# Surrogate-model predictions for real and hypothetical materials (not first-principles results)

| Crystal | Space group | System | Method | Remark | Transition level above valence band (+1/0) [eV] |
|---|---|---|---|---|---|
| Sr<sub>3</sub>In<sub>2</sub>P<sub>4</sub> | Pnnm | indium on the phosphorus site (In<sub>P</sub>) | ML-r2SCAN+rVV10 with HSE06 band edges | further charges may be stable | 0.36 |
| NaW<sub>2</sub>O<sub>5</sub>(PO<sub>4</sub>) | P2<sub>1</sub>2<sub>1</sub>2<sub>1</sub> | vacancy on the phosphorus sublattice (V<sub>P</sub>) | ML-HSE06 | further charges may be stable | 1.39 |
| LiZnBeAlS<sub>4</sub> | P2<sub>1</sub> | aluminum on the beryllium site (Al<sub>Be</sub>) | ML-HSE06 | further charges may be stable | 4.18 |
| ZnAl<sub>3</sub>ON<sub>3</sub> | P1 | zinc-site tungsten (W<sub>Zn</sub>) | ML-HSE06 | further charges may be stable | 3.42 |